- La3ErMoO9 (space group P21/m): ML-DFT-r2SCAN (remark: without LO-TO splitting) highest zone-center phonon 801 cm-1
- NiCeO3 (space group R-3, #148): ML-r2SCANh (remark: without LO-TO splitting) highest zone-center phonon 603 cm-1
- Cd2Si2As3P (space group C2, #5): ML-r2SCAN+rVV10 (remark: without LO-TO splitting) highest zone-center phonon 447 cm-1
- HgLu2Ge2O6 (space group P-31m, #162): ML-DFT-HSE06 (remark: without LO-TO splitting) highest zone-center phonon 815 cm-1
- MgGaIO6 (space group P321, #150): ML-r2SCAN0 (remark: without LO-TO splitting) highest zone-center phonon 811 cm-1
- Ti3SnO8 (space group Cmmm, #65): ML-r2SCAN+U (remark: without LO-TO splitting) highest zone-center phonon 805 cm-1
- BaCuAgSe2 (space group I-4): ML-r2SCAN+rVV10 (remark: without LO-TO splitting) highest zone-center phonon 189 cm-1
- Ti6Mn6Ni3O23 (space group R3, #146): ML-r2SCAN+rVV10 (remark: without LO-TO splitting) highest zone-center phonon 719 cm-1
- Na3Mn2NbO6 (space group C2/m, #12): ML-r2SCAN+U (remark: without LO-TO splitting) highest zone-center phonon 645 cm-1
- KCu(BH4)3 (space group R3, #146): ML-DFT-r2SCAN (remark: without LO-TO splitting) highest zone-center phonon 2707 cm-1
- Ca3Al2TiO8 (space group P21, #4): ML-DFT-r2SCAN (remark: without LO-TO splitting) highest zone-center phonon 873 cm-1
- Ru2EuB2 (space group Cmmm): ML-DFT-r2SCAN (remark: without LO-TO splitting) highest zone-center phonon 786 cm-1
- Ca4PbCl10 (space group R-3m, #166): ML-r2SCAN+rVV10 (remark: without LO-TO splitting) highest zone-center phonon 268 cm-1
- PuP2IO8 (space group C2/m): ML-r2SCANh (remark: without LO-TO splitting) highest zone-center phonon 1184 cm-1
- C16H13BrO2 (space group I41/acd, #142): ML-DFT-r2SCAN (remark: without LO-TO splitting) highest zone-center phonon 3220 cm-1
- Sr2Hg2Br5N (space group Pbam): ML-DFT-r2SCAN (remark: without LO-TO splitting) highest zone-center phonon 841 cm-1
- SnSbP (space group Pm): ML-r2SCAN+rVV10 (remark: without LO-TO splitting) highest zone-center phonon 317 cm-1
- LiCaAu6F19 (space group P1, #1): ML-DFT-r2SCAN (remark: without LO-TO splitting) highest zone-center phonon 646 cm-1
- Pt4Si (space group Pnma, #62): ML-DFT-r2SCAN (remark: without LO-TO splitting) highest zone-center phonon 407 cm-1
- KVOF3 (space group Pnma, #62): ML-PBEsol+U (remark: without LO-TO splitting) highest zone-center phonon 1013 cm-1
- NiSnS2 (space group Pmna, #53): ML-DFT-r2SCAN (remark: without LO-TO splitting) highest zone-center phonon 359 cm-1
- BaVMo2AsO12 (space group P4/n): ML-DFT-r2SCAN (remark: without LO-TO splitting) highest zone-center phonon 994 cm-1
- Al4Se3 (space group Pnnm, #58): ML-r2SCAN+rVV10 (remark: without LO-TO splitting) highest zone-center phonon 442 cm-1
- Li4NiFe3(AsO4)4 (space group P-4m2, #115): ML-r2SCAN+U (remark: without LO-TO splitting) highest zone-center phonon 871 cm-1